ML estimates (not first-principles results)

- tetragonal BiFe4Sr2Sb3 in No. 115: ML-r2SCAN+rVV10 λ at the reflectance dip 508 nm
- monoclinic NiY2F8 in No. 12: ML-r2SCAN+U and HSE06 wavenumber of the most intense infrared band 380 1/cm
- ScAgS2 in P-421m: ML-r2SCAN intensity of the strongest IR band 947 km/mol
- rhombohedral LaSn12B6Pd18Rh3 in No. 166: ML-r2SCAN SOC-corrected cohesive energy 4.63 eV/atom